- Ba2RhSbO6 (#15), at 300 K: ML-r2SCAN+U cutoff frequency for 90% of the phonon heat transport 218 cm^-1
- AgHg2AlSe4 (#121), at 300 K: ML-r2SCAN+rVV10 cutoff frequency for 90% of the phonon heat transport 113 cm^-1
- ZnAlBiSe4 (#82), at 300 K: ML-r2SCAN+rVV10 cutoff frequency for 90% of the phonon heat transport 76 cm^-1
- MgZn4Te5 (#156), at 300 K: ML-r²SCAN cutoff frequency for 90% of the phonon heat transport 69.0 cm^-1
- ZrNbWN5 (#59), at 300 K: ML-r²SCAN cutoff frequency for 90% of the phonon heat transport 213 cm^-1
- La3CoInSe7 (#173), at 300 K: ML-r²SCAN cutoff frequency for 90% of the phonon heat transport 81 cm^-1
- HfSn2GeO8 (#62), at 300 K: ML-r²SCAN cutoff frequency for 90% of the phonon heat transport 204 cm^-1
- V3O7F (#157), at 300 K: ML-r²SCAN cutoff frequency for 90% of the phonon heat transport 353 cm^-1
- CdGaF5 (I-4), at 300 K: ML-r²SCAN cutoff frequency for 90% of the phonon heat transport 176 cm^-1
- BaTiTeO6 (P312), at 300 K: ML-r2SCAN+U cutoff frequency for 90% of the phonon heat transport 195 cm^-1
- BaLaOF3 (#129), at 300 K: ML-r²SCAN cutoff frequency for 90% of the phonon heat transport 202 cm^-1
- FeTi3F15 (#167), at 300 K: ML-r2SCAN+U cutoff frequency for 90% of the phonon heat transport 329 cm^-1